Output of a DFT surrogate for known or invented materials (not first-principles results).

ML-DFT-r2SCAN run on trigonal AlTi2N3 (P-3m1) finished: formation energy = -1.7 eV per atom
ML-r2SCAN+rVV10 run on monoclinic C11H16Ag4I4Al4 (P2/c) finished: electron effective mass = 0.7 electron masses
ML-HSE06 with spin–orbit coupling run on junction between GaAs1−xPx (x = 0.25) and Ge, (001) orientation, at the in-plane lattice constant of GaAs (remark: this method failed a lab check) finished: hole barrier from the first layer into the second = -0.6 eV
ML-r2SCAN+rVV10 run on monolayer MoSi2N4 on Cd(10-10) finished: unrelaxed work of separation = 0.3 J/m²
ML-DFT-r2SCAN run on orthorhombic Ca2Au3P3 (Immm), (100) surface finished: work function = 4.2 eV
ML-r2SCAN+rVV10 run on I4/mmm BaO2(001) on an I-42d CuGaTe2(103) substrate (remark: this method failed a lab check) finished: work of separation = 0.4 J/m²
ML-r2SCAN+rVV10 with HSE06 band edges run on BeO(10−10)/Nb(110) interface finished: electron barrier = 4.8 eV
ML-DFT-r2SCAN run on cubic Li13Be3HF20 (Pa-3), (110) surface finished: surface energy = 0.5 J/m²
ML-r2SCAN+U and HSE06 run on YFeSnO4 (Imma) finished: static dielectric constant = 23
ML-HSE06 with spin–orbit coupling run on Al0.5Ga0.5As/GaAs0.0625Sb0.9375 on AlAs0.9375Sb0.0625(001) (remark: this method failed a lab check) finished: electron barrier from the first layer into the second = -0.1 eV
ML-HSE06 with spin–orbit coupling run on junction between In0.6875Al0.0625Ga0.25As and GaAs1−xPx (x = 0.0625), (110) orientation, at the in-plane lattice constant of InP (remark: this method failed a lab check) finished: hole barrier from the first layer into the second = -0.1 eV
ML-r2SCAN+rVV10 run on orthorhombic H15C18S2N3O (Amm2) finished: electron effective mass = 5 electron masses
ML-r2SCAN with HSE06 band edges run on cubic Ca2C3 (Pa-3), C vacancy (remark: further charges may be stable) finished: transition level above valence band (+1/0) = 1.4 eV
an ML model of the study of adsorption in HSE06 (starting from r2SCAN+rVV10's structures) run on orthorhombic Cd2GaAsS2 (Pmn2_1), (110) surface finished: adsorption energy of C by HSE06 = 4.7 eV
ML-r2SCAN+rVV10 run on bilayer Pd2TlSe3 (remark: this method failed a lab check) finished: work of separation = 0.53 J/m²
ML-DFT-r2SCAN run on tetragonal W5In3 (I4/mcm), neutral W vacancy, W-rich finished: formation energy = 0.4 eV
ML-DFT-r2SCAN run on trigonal La3CoNi2Au (P3m1) finished: bulk modulus = 60 GPa
ML-PBEsol with spin–orbit coupling run on tetragonal V3Te2Se2 (P-42m) finished: phonon-limited resistivity at 300 K = 181 μΩ cm
ML-DFT-r2SCAN run on triclinic K3AlSi2O7 (P-1) (remark: without LO-TO splitting) finished: highest zone-center phonon = 1094 cm⁻¹
ML-r2SCAN+rVV10 run on Pm-3n V3Sb(100) on a P4mm PbTiO3(100) substrate (remark: this method failed a lab check) finished: work of separation = 2.6 J/m²
ML-r2SCAN+rVV10 run on orthorhombic Ca2MgBiSb (Cmc2_1), at 300 K finished: isotopically pure lattice thermal conductivity = 1.6 W/(m K)
ML-PBEsol with spin–orbit coupling run on cubic VWMn2 (Fm-3m) finished: phonon-limited resistivity at 300 K = 18 μΩ cm
ML-r2SCAN+D3 run on amorphous Si16Sb15S69 (remark: a learned potential made the glass) finished: formation energy = -0.4 eV/atom
ML-r2SCAN and r2SCAN+rVV10 run on orthorhombic Sc2TeSe2 (Immm) finished: electronic permittivity = 9
ML-DFT-HSE06 run on orthorhombic Y3Al3B5Sb3S12 (Pmm2) finished: electronic permittivity = 6.8
ML-DFT-r2SCAN run on cubic Hf2Co2Ni9O3 (F-43m) finished: plasma frequency = 1.8 eV
ML-r2SCAN+rVV10 with HSE06 band edges run on CoAl(110) on KBr(110) (rock salt structure) finished: electron barrier = 2.3 eV
ML-r2SCAN+rVV10 run on La3N2Cl3 (Cmmm), (131) surface finished: ionization energy = 4.1 eV
ML-DFT-r2SCAN run on rhombohedral Ca2ScSbO6 (R3), (2-1-16) surface finished: surface energy = 1.5 J/m²
ML-DFT-r2SCAN run on Mg (P63/mmc), dilute Pd solute finished: heat of solution from its element = -1.2 eV
ML-DFT-HSE06 run on orthorhombic Cs2LaYTe4 (Pmma) finished: estimated band gap = 2.0 eV
ML-r2SCAN+U run on NaTl2UF6 (C2/m) finished: estimated band gap = 0.7 eV